At the ML-r2SCAN+rVV10 level, amorphous Ge60Hf23Mg17 oxynitride with 34% N (remark: a learned potential made the glass) shows a modulus of elasticity in tension of 115 GPa.

At the ML-r2SCAN+rVV10 level, a-Se-Ge-Sb (29 at.% Ge and 12 at.% Sb, balance Se) (remark: a learned potential made the glass) shows a ρ of 4.68 g/cc.

According to ML-r²SCAN, Er2SiC [P63/mmc] has a shear modulus G of 61 GPa.

At the ML-HSE level, In₂TiSe₅ [C2/m] shows a predicted energy gap of 0.89 eV.

According to ML-r2SCAN+rVV10, KI(110) deposited on Sr₂TiO₄(110) (remark: this method failed a lab check) has a separation work of 0.49 J/m2.

According to ML-r2SCAN+rVV10, LaTe(100) deposited on HfC(100) (remark: this method failed a lab check) has a separation work of 1.28 J/m2.

According to ML-r²SCAN, the (111) face of TiIn₂Sn [Pbam] has a surface energy σ of 0.64 J/m2.

According to ML-r²SCAN, a-Si₂₀.₂Al₁₂.₉La₁.₈Y₁.₈O₅₉.₅N₃.₈ (remark: a learned potential made the glass) has a predicted bandgap energy with band tails included of 3.86 eV.

At the ML-GGA-PBEsol level, the (010) face of CeHf₂Co₉Si₅ [Pmm2] shows a surface energy σ of 2.30 J/m2.

At the ML-r2SCAN+rVV10 with HSE06 band edges level, Sb on Sn's site in SnTe [Pnma] (in the growth that favours it most) (remark: further charges may be stable) shows a formation energy with the Fermi level at midgap of 0.31 eV.

At the ML model of a dielectric-dependent hybrid+SOC level, a SrGeO₃/KNbO₃ heterostructure, coherently strained to (001)-oriented KTa₀.₅Sb₀.₅O₃ (remark: this method failed a lab check) shows a CBO (second layer − the first layer) of 0.55 eV.

According to ML-r²SCAN, Ti₁₂CoRh₁₀Au [P2₁2₁2₁] has a Drude plasma frequency of 2.89 eV.

According to ML-r2SCAN with HSE06 band edges, the Tm_{Sr} defect in Sr₂ZnN₂ [I4/mmm] (in the growth regime where the defect forms most readily) (remark: further charges may be stable) has a formation energy with the Fermi level at midgap of 0.63 eV.

According to ML-r2SCAN+rVV10, Os(0001) on top of C-terminated Ti₃AlC(001) (remark: this method failed a lab check) has an ideal work of separation (W_sep) of 4.67 J/m2.

At the ML-r²SCAN level, Co₃In₄Ga₃ [Im3̄m] shows a shear modulus G of 43.3 GPa.

According to ML-r²SCAN, β-calcium tetraborate has a static dielectric constant κ of 11.1.